None of the values below was calculated or measured; each is a machine-learned estimate of what the named method would yield. Some random noise has been added.

We report the ML-r2SCAN interfacial dopant segregation energy for In on the Si sublattice at an interface site in the HfC (rock salt)/SiGe(001) stack (remark: an idealized interface) as -0.82 eV.
For an extra Nb atom between lattice sites at the plane of contact between amorphous HfSiO4 and Si(001) (remark: an idealized interface; a learned potential made the glass), the ML-r2SCAN segregation energy (best interface site versus semiconductor bulk, negative values favour pile-up) is 0.7 eV.
We consider an extra Li atom between lattice sites at the boundary between Ge(110) and a film of TaGe2 (CrSi2 type) (remark: an idealized interface), for which the ML-r2SCAN segregation energy per atom (most stable interface position minus a position inside the semiconductor) is -1.2 eV.
Result for Be at a site normally held by Ge at the Pd (fcc)/Ge(001) interface (remark: an idealized interface), ML-r2SCAN level, bulk-to-interface segregation energy: -1.02 eV.
Q: What is the ML-r2SCAN bulk-to-interface segregation energy for a single N interstitial at the interface that SiGe(001) forms with Pt2Si (remark: an idealized interface)? A: -0.8 eV.
The ML-r2SCAN prediction for the best-site segregation energy (interface minus semiconductor interior) of the C interstitial at the interface that Si(001) forms with Co (remark: an idealized interface) is about -0.6 eV.
Note on a single N interstitial at the interface between Y and Si(111) (remark: an idealized interface): bulk-to-interface transfer energy (dopant energy at the best interface site minus that in the semiconductor) with ML-r2SCAN is -2.95 eV.
